Estimates for ideal, clean interfaces

* Fm-3m Cu(111) on Fm-3m NbC(100): surrogate r²SCAN+rVV10 work of separation 2.35 J/m2
* hexagonal YB2(10-11)/hexagonal PbI2(0001) junction: surrogate r²SCAN+rVV10 (remark: this method failed a lab check: work of separation) work of separation 0.58 J/m2
* tetragonal HfSiS(001)/hexagonal MoTe2(0001) junction: surrogate r²SCAN+rVV10 (remark: this method failed a lab check: work of separation) work of separation 0.31 J/m2
* cubic NbC(100)/tetragonal Mn2Au(103) junction: surrogate r²SCAN+rVV10 work of separation 2.46 J/m2
* Pa-3 RuTe2(110) on Pm-3m Sr3BiN(110): surrogate r²SCAN+rVV10 work of separation 1.04 J/m2
* I4/mcm Ir3Si(101) on Pm-3m PrHg(100): surrogate r²SCAN+rVV10 work of separation 4.08 J/m2
* Pt3Sn(111)/WSi-terminated W5Si3(110) stack: surrogate r²SCAN+rVV10 (remark: this method has passed no lab check, and failed one on pairs that react) work of separation 3.97 J/m2
* I4/mmm TiAl3(112) on P63/mmc PtSn(10-10): surrogate r²SCAN+rVV10 work of separation 2.02 J/m2
* P21/m NbSe3(001) on Cmcm Ca3VN3(100): surrogate r²SCAN+rVV10 (remark: this method failed a lab check: work of separation) work of separation 1.13 J/m2
* tetragonal Nb4O5(201)/orthorhombic SrGa2Te4(010) junction: surrogate r²SCAN+rVV10 (remark: this method failed a lab check: work of separation) work of separation 1.09 J/m2
* Hf(0001)/Ti-terminated Ti5Si3(10−11) stack: surrogate r²SCAN+rVV10 (remark: this method has passed no lab check, and failed one on pairs that react) work of separation 3.73 J/m2
* hexagonal Pt2Si3(0001)/orthorhombic Pt2Ge3(100) junction: surrogate r²SCAN+rVV10 work of separation 2.69 J/m2
* hexagonal AuSn(0001)/tetragonal TaNi2(112) junction: surrogate r²SCAN+rVV10 work of separation 3.2 J/m2
* hexagonal Be(0001)/tetragonal TaRu(101) junction: surrogate r²SCAN+rVV10 work of separation 4.26 J/m2
* cubic Al(100)/rhombohedral RbSmS2(10-11) junction: surrogate r²SCAN+rVV10 (remark: this method failed a lab check: work of separation) work of separation 0.6 J/m2
* Fm-3m Ag(100) on R-3m RbDyS2(0001): surrogate r²SCAN+rVV10 (remark: this method failed a lab check: work of separation) work of separation 0.3 J/m2
* P42/mnm TiO2(100) on R-3m NaScO2(10-11): surrogate r²SCAN+rVV10 work of separation 0.77 J/m2
* P-6m2 TaN(10-10) on Pm-3m MgAu(100): surrogate r²SCAN+rVV10 work of separation 2.22 J/m2
* orthorhombic ZrSi(111)/tetragonal AcOCl(001) junction: surrogate r²SCAN+rVV10 (remark: this method failed a lab check: work of separation) work of separation 0.61 J/m2
* cubic YPd3(110)/orthorhombic BiInO3(010) junction: surrogate r²SCAN+rVV10 (remark: this method failed a lab check: work of separation) work of separation 2.52 J/m2
* cubic PtAl(100)/tetragonal Ta5Si3(110) junction: surrogate r²SCAN+rVV10 work of separation 3.61 J/m2
* trigonal Pr2O2Se(01-11)/orthorhombic LaAsTe(001) junction: surrogate r²SCAN+rVV10 work of separation 1.03 J/m2
* hexagonal MoP(10-11)/cubic Cs2GeF6(111) junction: surrogate r²SCAN+rVV10 (remark: this method failed a lab check: work of separation) work of separation 0.43 J/m2
* I4/mmm Pt2Si(101) on C2/m Ga2O3(100): surrogate r²SCAN+rVV10 (remark: this method failed a lab check: work of separation) work of separation 0.61 J/m2